Surrogate-model predictions

{"compound": "Hf0.5Zr0.5O2 in hafnia's polar orthorhombic form, with Hf and Zr in alternate (001) planes", "system": "one Li atom in place of a host Zr atom with interstitial O as its nearest neighbour", "method": "ML-predicted HSE06", "binding energy (positive if they attract) (between neutral defects) [eV]": 1.77}
{"compound": "monoclinic ZrO2", "space_group": "P21/c", "system": "In_Zr-Li_i pair", "method": "ML-estimated HSE06", "binding energy (positive if they attract) (In_Zr(-1) + Li_i(+1) → In_Zr–Li_i(0)) [eV]": 0.47}
{"compound": "ZnS", "space_group": "F-43m", "system": "W_Zn–V_Zn pair in the -1 charge state, zinc-blende", "method": "ML-predicted HSE06", "migration barrier [eV]": 1.98}
{"compound": "bixbyite Y2O3", "system": "F atom at an interstitial site carrying total charge +1", "method": "ML-estimated r2SCAN", "hopping barrier for long-range diffusion [eV]": 1.99}
{"compound": "2H-WS2", "space_group": "P63/mmc", "system": "Re substituting for W as a nearest neighbour of a single Be atom replacing W", "method": "ML-predicted HSE06", "binding energy (positive if they attract) (Be_W(-2) + Re_W(0) → Be_W–Re_W(-2)) [eV]": 1.15}
{"compound": "C", "space_group": "Fd-3m", "system": "nearest-neighbor pair of a Be atom at an interstitial site and Cl at a C site", "method": "ML-HSE06", "neutral complex dissociation energy [eV]": 2.6}
{"compound": "bixbyite Sc2O3", "system": "interstitial Ca atoms in the +2 charge state", "method": "surrogate r2SCAN", "migration energy [eV]": 1.83}
{"compound": "ZnSe", "space_group": "F-43m", "system": "Fe(i) in the +3 charge state, zinc-blende", "method": "estimated r2SCAN", "rate-limiting migration barrier [eV]": 0.68}
{"compound": "InGaZnO4", "space_group": "P2/m", "system": "nearest-neighbour configuration of one Al atom in place of a host Ga atom and substitutional Na on the Ga site, an ordered alloy", "method": "estimated HSE06", "energy gain upon Al_Ga(0) + Na_Ga(+1) → Al_Ga–Na_Ga(+1) [eV]": 0.15}
{"compound": "polar orthorhombic HfO2", "system": "1NN complex of As occupying one O site with one Nb atom in place of a host Hf atom", "method": "ML-HSE06", "remark": "shallow levels aren't counted", "ε(+8/+6) referenced to the valence band edge [eV]": 0.75}
{"compound": "β-Si3N4", "system": "As on Si's site next to Sn on Si's site", "method": "ML-predicted HSE06", "pair binding energy for a Fermi level at the conduction band's bottom [eV]": -1.53}
{"compound": "diamond-cubic Ge", "space_group": "Fd-3m", "system": "nearest-neighbor pair of a Cl_i interstitial and C on the Ge site", "method": "estimated HSE06", "binding energy of the 0 complex [eV]": 0.55}